Surrogate-model predictions

## Fe (110) on LaScO3 (001)
ML-r²SCAN+rVV10 results
remark: this method failed a lab check: a work of adhesion's change between two substrates
interfacial cleavage energy: 1.75 J m⁻²

## tetragonal Ba2OTe (001)/orthorhombic CaTiO3 (010)
ML-r²SCAN+rVV10 results
work of separation (WoS): 0.55 J m⁻²

## CoAl (110) on diamond-structured C (110)
ML-r²SCAN+rVV10 results
remark: this method failed its lab check
interfacial cleavage energy: 4.72 J m⁻²

## I4/mcm Cr5B3(112) on P4/mmm TiAl(101)
ML-r²SCAN+rVV10 results
work of separation (WoS): 4.66 J m⁻²